Rough figures, taken from calculations and perturbed at random.

If you need the binding energy (positive if they attract) (Mg_Hf(0) + Si_Hf(+1) → Mg_Hf–Si_Hf(+1)) for Mg on Hf's site next to Si on Hf's site in HfZrO4 (Pc, an ordered alloy) (remark: the host may rearrange around Mg_Hf–Si_Hf(+1); a lower state of Mg_Hf–Si_Hf(+1) may be missing; the host may rearrange around Mg_Hf(0)), approximate DFT-r2SCAN gives about 1.2 eV.
For H migration by the interstitial mechanism in CaF2 (Fm-3m, fluorite-type, charge -1), the migration barrier (in all three dimensions) expected from approximate DFT-HSE06 is 0.61 eV.
Density functional theory with approximate DFT-HSE06 puts the segregation energy (from the interior of Si0.75Ge0.25) for Sn substituting for Ge or Si at the Si0.75Ge0.25/Si(110) heterointerface (areal density 1.19 × 10¹⁴ cm⁻²) (remark: the alloy is an ordered stand-in) at 0.02 eV.
Approximate r2SCAN (Ansatz, unrelaxed) segregation energy from the bulk for B for Si in plane 5 (site 4, with 4 Si as neighbours) at a contact of amorphous Ti0.50Si0.50 on Si, sample 1: about -0.62 eV.
Note on a H(i)-N(O) pair in baddeleyite-type hafnia (remark: the host may rearrange around N_O–H_i(+5); N_O–H_i(+5) may not be converged): metastable transition level below conduction band (+5/+4) with approximate DFT-HSE06 is about 4.98 eV.
Applied to the interface of Al0.25Ga0.75N on GaN(0001), approximate DFT-HSE06 gives the valence band offset (Al0.25Ga0.75N less GaN) as -0.4 eV.
Evaluating the valence offset (film less substrate) for the tetragonal scandium phosphate (110)/trigonal BaMg2Bi2 (0001) heterojunction with approximate r2SCAN+rVV10 with HSE06 band edges gives -5.64 eV.
For reference, the approximate DFT-r2SCAN energy relative to the main interface site (as an interstitial, in the interface) for N substituting for Ge or Si at the Si0.75Ge0.25/Si(001) heterointerface (areal density 1.69 × 10¹⁴ cm⁻²) (remark: another sort of site lies lower; the alloy is an ordered stand-in; a nearly equal site gives another shift) is -0.31 eV.
At the approximate DFT-r2SCAN level, the upper bound on the migration barrier (within the (0 1 0) plane) for Ar hopping between interstitial positions in polar orthorhombic hafnia (net charge 0) is about 2.2 eV.
With approximate DFT-r2SCAN, the shift of the band offsets (Al0.5Ga0.5As less GaAs) for the B-on-Al or B-on-Ga substitutional defect at the interface of Al0.5Ga0.5As on (001) GaAs (areal density 1.56 × 10¹⁴ cm⁻²) is about 0.0 eV.
The approximate DFT-HSE06 data give the transition level below conduction band (+2/0) for a V(Si)-V(O) pair in alpha-quartz silicon dioxide (remark: a lower state of v_O–v_Si(+2) may be missing; v_O–v_Si(+2) may not be converged) as 6.39 eV.
The approximate r2SCAN+rVV10 with HSE06 band edges value of the hole barrier for C2/m Ni3Sn4(001) on P21/c SrNb2O6(011) (remark: this method failed a lab check: a barrier's change between two metals on one substrate) is about 3.36 eV.
For a system consisting of a bilayer with hafnium disulfide on top of CdPSe3, the approximate r2SCAN+rVV10 with HSE06 band edges electron barrier from the lower sheet into the upper is about -0.76 eV.
With approximate DFT-r2SCAN, the segregation energy (from the interior of Ge) for substitutional Ga on Ge or Si sites at the Ge/Si0.25Ge0.75(001) interface (areal density 0.79 × 10¹⁴ cm⁻²) (remark: the alloy is an ordered stand-in) is about 0.0 eV.
This section concerns an Y(Hf)-N(O) pair in polar orthorhombic hafnia (Pca2_1), whose lowest energy found relative to the nearest pair (charge -2, 4.47 Å apart) in approximate DFT-r2SCAN is about -0.3 eV.
In the approximate r2SCAN+rVV10 with HSE06 band edges description of the trigonal ThCu2P2 (0001)/orthorhombic lead bromide (001) heterojunction, the conduction offset (film less substrate) is -1.10 eV.
